Estimated by a model fitted to DFT

α-quartz silicon dioxide (P3221), H_{i}–Li_{i}
functional: estimated DFT-HSE06
E_bind for H_{i}⁻¹ + Li_{i}⁺¹ -> (H_{i}–Li_{i})⁰ (positive means attraction): 1.91 eV

bixbyite In2O3 (Ia-3), C on O's site next to Cd on In's site
functional: surrogate DFT-HSE06
E_bind for E_F at midgap (positive means attraction): 3.37 eV

C-type yttria, Zn_{Y}–V_{Y}
functional: surrogate DFT-HSE06
E_bind for Zn_{Y}⁻¹ + V_{Y}⁻² -> (Zn_{Y}–V_{Y})⁻³ (positive means attraction): 0.3 eV

2H-tungsten disulphide, C_{S}–Hf_{W}
functional: surrogate DFT-HSE06
E_bind for C_{S}⁰ + Hf_{W}⁰ -> (C_{S}–Hf_{W})⁰ (positive means attraction): 0.51 eV

ceria (CeO2) (Fm-3m), Li on Ce's site next to a vacancy of Ce
functional: ML-estimated DFT-HSE06
E_bind for neutral pair from neutral constituents (positive means attraction): 1.46 eV

romarchite (stannous oxide), Te_{O}–V_{Sn}
functional: ML-estimated DFT-HSE06
E_bind for E_F at the CBM (positive means attraction): 1.12 eV

monoclinic zirconium dioxide (P21/c), La_{Zr}–Zr_{i}
functional: ML-predicted DFT-HSE06
E_bind for E_F at the CBM (positive means attraction): 0.25 eV

gallium(III) arsenide, Zn_{Ga}–Co_{i}
functional: estimated DFT-HSE06
E_bind for E_F at the CBM (positive means attraction): 0.45 eV

germanium, Be_{Ge}–Cu_{i}
functional: estimated DFT-HSE06
E_bind for Be_{Ge}⁻² + Cu_{i}⁺¹ -> (Be_{Ge}–Cu_{i})⁻¹ (positive means attraction): 0.77 eV

4H-silicon carbide, Pd_{Si}–H_{i}
functional: ML-estimated DFT-HSE06
E_bind for Pd_{Si}⁻¹ + H_{i}⁰ -> (Pd_{Si}–H_{i})⁻¹ (positive means attraction): 2.25 eV

hexagonal lanthana (P-3m1), C_{O}–Ga_{La}
functional: surrogate DFT-HSE06
E_bind for C_{O}⁻² + Ga_{La}⁻² -> (C_{O}–Ga_{La})⁻⁴ (positive means attraction): 0.11 eV

gallium(III) nitride, Li_{Ga}–Y_{Ga}
functional: ML-predicted DFT-HSE06
E_bind for neutral pair from neutral constituents (positive means attraction): 0.35 eV